# Machine-learning estimates (not first-principles results)

Ni5Zr3 (space group Cmmm, orthorhombic) by ML-r2SCAN -> reflectance (550 nm) 55.0 %
Hf2RhGe2 (space group C2/m) by ML-r2SCAN -> elastic constant (C13) 102 GPa
Ti3VCo2 (space group Fd-3m, cubic) by ML-r2SCAN -> mean sound speed 3.33 km/s
Sr2Tm3Ga11Ge4Ir4 (space group P-4m2, tetragonal) by ML-r2SCAN -> resistivity times mean free path 27.4 ×10⁻¹⁶ Ω m²
SrBe2Sb2 (space group P-3m1, trigonal) by ML-r2SCAN+rVV10 and r2SCAN -> electron polaron mass 0.41 m_e
CuGaS2 (copper gallium disulfide) (space group I-42d, tetragonal) by ML-r2SCAN+rVV10 and r2SCAN -> elastic constant (C11) 118 GPa
Pd2AsTe2 (space group P63/mmc) by ML-r2SCAN+rVV10 -> vibrational free energy (100 K) 16.4 meV/atom
Zr3N2 (space group C2/m, monoclinic) by ML-r2SCAN -> mean sound speed 4.49 km/s
Ta-terminated TaN(0001) (ε-TaN type) covered by Ta(110) by ML-r2SCAN+rVV10 -> spacing 2.20 Å
TbCeH6 (space group P-1, triclinic) by ML-r2SCAN -> electron density of states mass 1.58 m_e
Tb2NBr3 (space group C2/m, monoclinic) by ML-r2SCAN+rVV10 -> density 6.25 g/cm³
P-3m1 SnS2(0001) on C2/c SnNb2O6(001) by ML-r2SCAN+rVV10 -> shortest distance across 3.09 Å
C10H13BiCl2O2 (space group P-1, triclinic) by ML-r2SCAN + spin-orbit coupling -> conduction spin splitting 0.0 meV
junction between Ga0.5In0.5Sb and InP, strained to GaSb (001) by ML-HSE06 + spin-orbit coupling -> predicted second layer's gap 0.89 eV
Tm3Rh2Ge2 (space group Pbcm, orthorhombic) by ML-r2SCAN -> lowest plasmon 15.6 eV
ReBi4PdSe4S4 (space group C2/c, monoclinic), T/K = 300 by ML-r2SCAN -> four phonon percent of heat carrying phonons scattering 10.9
Sc6NiIn5 (space group Cmmm, orthorhombic) by ML-r2SCAN -> cohesive energy 3.89 eV/atom
InTe(111)/Ba2BiSbO6(11-20) by ML-r2SCAN+rVV10 -> interface dipole 0.48 eV
RhGeTe (space group Pbca, orthorhombic) by ML-r2SCAN+rVV10 -> predicted band gap with spin-orbit coupling 0.38 eV
In2SnTeO8 (space group Fmmm, orthorhombic) by ML-r2SCAN -> zero point energy 69.1 meV/atom
CoRuRh2 (space group P4/mmm, tetragonal) by ML-r2SCAN -> cohesive energy 5.40 eV/atom
Cs2K4TiCrF12 (space group I212121, orthorhombic) by ML-r2SCAN+U -> hole density of states mass 15.9 m_e
MnTiS2 (space group Pnma, orthorhombic) by ML-r2SCAN -> Young's modulus 109 GPa
I4/mcm CuAl2(110) on Pbcm CaNb2O4(010) by ML-r2SCAN+rVV10 -> interface dipole 2.28 eV
Zr3Sc9Zn9In3Ge8Rh36 (space group Pm, monoclinic) by ML-r2SCAN -> highest plasma frequency 4.03 eV
ThZnGeN (space group P4/nmm, tetragonal) by ML-r2SCAN -> states at Fermi level 0.144 per eV per atom
CaPd8Zn4 (space group I4/mmm, tetragonal) by ML-r2SCAN -> permittivity at 633 nm (ε2) 17.4
LaNiPtGa (space group P63mc) by ML-r2SCAN -> permittivity at 633 nm (ε2) 15.5
Sc2Ir5InB2 (space group P4/mmm, tetragonal) by ML-r2SCAN -> reflectance (450 nm) 47.5 %
Cs2EuZnAs2 (space group P-4m2, tetragonal) by ML-r2SCAN+rVV10 -> predicted band gap with spin-orbit coupling 0.00 eV
SrLaGa3O7 (space group Cmm2, orthorhombic) by ML-r2SCAN -> ionic permittivity 9.4
amorphous Si0.81Hf0.19O2 by ML-r2SCAN+rVV10 (remark: a learned potential made the glass) -> mean bond length 1.720 Å